ML estimates for real and hypothetical materials

Ba16Bi8Br7Cl [Cmcm, no. 63] (temperature: 300) was studied in ML-r²SCAN, where its r2SCAN-BTE orientationally averaged lattice thermal conductivity at 300 K in the isotopically pure limit equals 0.53 W/(m·K). Na2CdSnSe2S2 [C2, no. 5] (temperature: 300) was studied in ML-r2SCAN+rVV10, where its r2SCAN-BTE orientationally averaged lattice thermal conductivity at 300 K in the isotopically pure limit equals 0.87 W/(m·K). the LaInO3 (100)/Li (110) interface was studied in ML-r2SCAN+rVV10 (remark: this method failed a lab check), where its work of separation W_sep equals 2.10 J m⁻². Within ML-r2SCAN with HSE06 band edges, Cu2As/CdS (000-1) (remark: this method failed a lab check) is found to have an n-type SBH of 0.50 eV. Within ML-r²SCAN, BeSi3As2 [I-4m2, no. 119] is found to have an E_form of -0.16 eV/atom. Within ML-r2SCAN+rVV10, KLiPdSe2 [Cmc2_1, no. 36] is found to have a bulk modulus B0 of 33.6 GPa. Within ML-r²SCAN, melt-quenched amorphous CoTaTi (atomic ratio Co:Ta:Ti = 71:17:12) (remark: a learned potential made the glass) is found to have a material density of 10.38 g cm⁻³. Within ML-r2SCAN+rVV10, glassy Zn–Ge–In–O (32.7 at.% Zn, 8.9 at.% Ge, 3.1 at.% In and 55.3 at.% O) (remark: a learned potential made the glass) is found to have an elastic modulus (E) of 87 GPa. glassy Zr–Ti–O (30.3 at.% Zr, 3 at.% Ti and 66.7 at.% O) was studied in ML-r2SCAN with HSE06's shift (remark: a learned potential made the glass; this method failed a lab check), where its estimated optical band gap (Tauc) equals 4.60 eV. Ca5Sn3H [I4/mcm] was studied in ML-GGA-PBEsol, where its shear modulus G equals 24.2 GPa. Within ML-GGA-PBEsol, Pt2Si3 [P6_3/mmc, no. 194] is found to have an estimated band gap Eg of 0.00 eV. Within ML-r2SCAN+rVV10, tetragonal SnO2 (101)/hexagonal WC (11-20), lattice match 4 (remark: this method failed a lab check) is found to have a work of separation W_sep of 3.53 J m⁻². Within ML-HSE06, on the structure from r2SCAN, Ba3Cl14O11 [Cm] is found to have an ε∞ (HSE06) of 2.83. MgHf2Sn2 [P4/mbm, no. 127] was studied in ML-r²SCAN, where its shear modulus G equals 48.2 GPa. LaCu2 on AlN(0001) was studied in ML-r2SCAN with HSE06 band edges (remark: this method failed a lab check), where its n-type SBH equals 2.55 eV. Tl2SnP2O6 [R-3c, no. 167] was studied in ML-HSE, where its estimated band gap Eg equals 3.59 eV. SiSn2As3 [Cc] was studied in ML-GGA-PBEsol, where its shear modulus G equals 18.5 GPa. Within ML-r²SCAN, rubidium hexafluorostannate(IV) (Rb2SnF6) [P6_3mc, no. 186] is found to have a hole effective mass of 22.2 m_e. BeWO4 [I-4] was studied in ML-r²SCAN, where its ε∞ equals 2.51. Carbon on the arsenic site in GaAl2As3 [Cc, no. 9] was studied in ML-HSE (remark: further charges may be stable), where its acceptor ionization energy (0/-) equals 0.04 eV. Within ML-r²SCAN, a neutral tellurium vacancy in K4Rb2Te4Pb9W3 [P2_1, no. 4] (Te-rich) is found to have an energy of formation of 3.06 eV. amorphous Zr52Hf41Ca7 oxide was studied in ML-r2SCAN+rVV10 (remark: a learned potential made the glass), where its elastic modulus (E) equals 137 GPa. Within ML-r2SCAN+rVV10, the WSi-terminated W5Si3 (110)/Nb (110) interface (remark: this method failed a lab check) is found to have a work of separation W_sep of 4.74 J m⁻². Ga8Si7CO28 [P1, no. 1] (at 300 K) was studied in ML-r²SCAN, where its kL (no isotope scattering) equals 7.8 W/(m·K).